Q: What does ML-r²SCAN give for Li₂RhAl (F4̄3m)?
A: The Debye temperature is 422 K.

Q: What does ML-r²SCAN give for GaCo₄Ni₃AgAu (P4̄m2)?
A: The Debye temperature is 345 K.

Q: What does ML-r²SCAN give for Sr₆V₂Ga₅Te₄Pd₁₄ (P4/mmm)?
A: The Debye temperature is 239 K.

Q: What does ML-r²SCAN give for Sc₅Rh₄Zn (P4/mmm)?
A: The Debye temperature is 386 K.

Task: estimate the ML-r²SCAN result for Zr₂Ni₃ (Fdd2).
Answer: Debye temperature 300 K

Task: estimate the ML-r²SCAN result for ZrVZn6 (P4/mmm).
Answer: Debye temperature 367 K

Q: What does ML-r²SCAN+U give for Lu₂V₂O₇ (P1̄)?
A: The Debye temperature is 386 K.

Task: estimate the ML-r²SCAN result for In₂Si₂PtRhAu₂ (I4̄).
Answer: Debye temperature 206 K

Q: What does ML-r²SCAN give for Mg2Rh3Al9 (C2/c)?
A: The Debye temperature is 509 K.

Task: estimate the ML-r²SCAN result for Ca₄GeTe₂ (I4̄2d).
Answer: Debye temperature 266 K

Q: What does ML-r²SCAN give for Ba3CaHf4 (P4/mmm)?
A: The Debye temperature is 153 K.

Task: estimate the ML-r²SCAN result for YLaMg₂Ag₄ (R3̄m).
Answer: Debye temperature 192 K